In place of calculations or measurements, all entries below give a machine-learned model's estimate of what the named method would yield. Some random noise has been added.

Q: What is the estimated r2SCAN relaxed work of separation (impurity left on the energetically preferred surface) for the Pt(001)/BiOCl(001) (matlockite structure) interface after the addition of a sheet density of 5.3e14 H atoms per cm² (remark: not checked against measurements)? A: 0.0 J/m².
For Ge at a site normally held by Si at the junction of TiSb and Si(001) (remark: an idealized interface), we find the estimated r2SCAN bulk-to-interface transfer energy (dopant energy at the best interface site minus that in the semiconductor) to be 0.08 eV.
Estimated r2SCAN film-substrate work of separation (including relaxation, with the impurity remaining on the surface where it is more stable) for an overlayer of Cu(111) on rock salt-type TiN(001) with 2.8e14 B atoms per square centimetre at the buried interface (remark: not checked against measurements): 1.99 J/m².
For the Pd(001)/rutile-type IrO2(110) boundary decorated with 8.0e14 atoms/cm² of Mg (remark: this method has passed no lab check, and failed one on pairs that react), we find the estimated r2SCAN+rVV10 relaxed work of separation to be about 3.0 J/m2.
The table lists the estimated r2SCAN segregation energy per dopant atom for the Al_Si substitutional defect at the interface that Si(111) forms with Zr5Ge3 (remark: an idealized interface) as -1.2 eV.
When the Na(110)-on-TaB(111) (CrB structure) interface carrying O at 0.40 monolayer coverage (remark: not checked against measurements) is treated with estimated r2SCAN, the work of adhesion (energy per area to part the interface into relaxed surfaces, leaving the impurity where the energy is lower) is 1.34 J/m2.
Estimated r2SCAN+rVV10 | an overlayer of Ag(111) on CaMoO4(112) (scheelite structure) with 0.43 ML of B at the buried interface (remark: this method failed a lab check: a work of adhesion's change between two substrates) | work of adhesion (energy per area to part the interface into relaxed surfaces, leaving the impurity where the energy is lower) | 0.48 J/m2
The short answer is that the estimated HSE06 pairwise binding energy for a complex of one Sn atom in place of a host Si atom and a single P atom replacing C at nearest-neighbour separation in 4H-SiC (remark: all defects neutral) is 0.8 eV.
The table lists the estimated r2SCAN relaxed adhesion energy (work per area to split the interface, minimized over which surface keeps the impurity) for the Au(001)/rutile-type IrO2(110) stack with C at 0.33 monolayer coverage between the layers (remark: not checked against measurements) as 1.1 J/m2.
For the pair binding energy (neutral charge states, negative if unbound) for interstitial Ti as a nearest neighbour of S on the Te sublattice in CdTe, the estimated HSE06 value is 0.5 eV.
The value we adopt for the estimated r2SCAN+rVV10 relaxed adhesion energy (work per area to split the interface, minimized over which surface keeps the impurity) of Au(001)/Ru-ended caesium chloride-type RuSi(111) with Mn impurities at 4.3e14 cm⁻² between film and substrate (remark: this method has passed no lab check, and failed one on pairs that react) is 3.15 J/m2.
Here the work of separation for C40-type TaSi2(11-21) coated with Al(111), with an amount of S equivalent to 0.56 ML at the boundary (remark: not checked against measurements) is given by estimated r2SCAN as about 0.8 J/m2.
Estimated r2SCAN | a single In atom replacing Ge at the boundary between Ge(110) and a film of EuSi2 (remark: an idealized interface) | bulk-to-interface segregation energy | about -1.1 eV
Going by estimated r2SCAN+rVV10, the film-substrate work of separation (including relaxation, with the impurity remaining on the surface where it is more stable) for CoSi(110) (FeSi structure) coated with Au(001), with 8.6e14 H atoms per square centimetre at the boundary (remark: this method has passed no lab check, and failed one on pairs that react) should be 1.9 J/m2.
If estimated r2SCAN is used for an interface between ScNi and Si(001) containing Al substituting for Si (remark: an idealized interface), the resulting interface segregation energy is about -1.14 eV.
